Estimates, from a fitted model

compound | ML-estimated stiffness coefficient C11 [GPa]
PtSn1.5Sb1.5 158
Ru4Bi12Ce 121
RhNiCr (Fm-3m) 269
Rb2Br6Pt (Fm-3m) 20.4
Co65Fe23As12 226
La1.19Pb0.81NiN4 186
Hf0.8Y0.2O1.909 357
GaAsSe4 (I-4) 38.8